Machine-learning estimates, not calculations

ML-HSE06 predicts that Cu on Ce's site next to interstitial O in fluorite CeO2 (remark: shallow levels aren't counted) has a ε(-3/-5) − E_V of 2.83 eV. estimated HSE06 gives the nearest-neighbour configuration of Sb substituting for Ga and the As-on-N substitution in hexagonal GaN a binding energy, neutral complex from neutral partners of 0.01 eV.